Estimates from a network trained on simulations for real and hypothetical materials.

With ML-r2SCAN, we obtain for the AlCu/a-Al₂O₃ interface, with 2 interfacial O atoms per nm² (remark: a learned potential made the glass; this method failed a lab check) an effective work function of 3.95 eV. Calculations on ZrNbCN (P6₃mc) with ML-r2SCAN yield an estimated band-gap energy of 0.00 eV.